Surrogate-model predictions

At the ML-predicted DFT-HSE06 level, In_{Hf}-Sb_{Hf} in ordered Hf0.5Zr0.5O2 (space group Pc) (an ordered alloy) shows a binding energy E_b for neutral defects (isolated defects minus complex) of 3.83 eV.
At the estimated DFT-HSE06 level, I on Te's site next to P on Te's site in zinc-blende CdTe (space group F-43m) shows a binding energy E_b for E_F = E_v + E_g/2 (isolated defects minus complex) of 0.38 eV.
At the ML-estimated DFT-HSE06 level, Cl_{Sb}-C_{i} in GaSb shows a binding energy E_b for (Cl_{Sb}–C_{i})[2+] formed from Cl_{Sb}[2+] + C_{i}[0] (isolated defects minus complex) of 1.04 eV.
At the ML-estimated DFT-HSE06 level, Li on Ga's site next to Sn on Ga's site in wurtzite GaN (space group P63mc) shows a binding energy E_b for (Li_{Ga}–Sn_{Ga})[-] formed from Li_{Ga}[2-] + Sn_{Ga}[+] (isolated defects minus complex) of 1.01 eV.
According to ML-predicted DFT-HSE06, Mo_{Hf}-Sc_{Si} in zircon-type HfSiO4 has a binding energy E_b for (Mo_{Hf}–Sc_{Si})[+] formed from Mo_{Hf}[2+] + Sc_{Si}[-] (isolated defects minus complex) of 1.09 eV.
At the ML-DFT-HSE06 level, Au_{Si}-Y_{C} in 4H-SiC (space group P6_3mc) shows a binding energy E_b for (Au_{Si}–Y_{C})[0] formed from Au_{Si}[-] + Y_{C}[+] (isolated defects minus complex) of 3.2 eV.
At the surrogate DFT-HSE06 level, Sb_{In}-v_{O} in cubic In2O3 shows a binding energy E_b for neutral defects (isolated defects minus complex) of 0.27 eV.
At the estimated DFT-HSE06 level, Se_{Si}-Na_{i} in Si shows a binding energy E_b for neutral defects (isolated defects minus complex) of 0.57 eV.
According to ML-DFT-HSE06, Nb_{Al}-Zn_{Al} in theta-Al2O3 has a binding energy E_b for (Nb_{Al}–Zn_{Al})[-] formed from Nb_{Al}[0] + Zn_{Al}[-] (isolated defects minus complex) of 0.14 eV.
At the surrogate DFT-HSE06 level, Fe_{Zn}-Li_{i} in ZnTe shows a binding energy E_b for (Fe_{Zn}–Li_{i})[+] formed from Fe_{Zn}[0] + Li_{i}[+] (isolated defects minus complex) of 0.13 eV.
At the ML-predicted DFT-HSE06 level, a vacancy of Hf next to interstitial K in HfO2 (space group Pca21) shows a binding energy E_b for neutral defects (isolated defects minus complex) of 6.28 eV.
According to ML-estimated DFT-HSE06, Ti_{Ce}-v_{O} in fluorite CeO2 has a binding energy E_b for (Ti_{Ce}–v_{O})[0] formed from Ti_{Ce}[0] + v_{O}[0] (isolated defects minus complex) of 0.54 eV.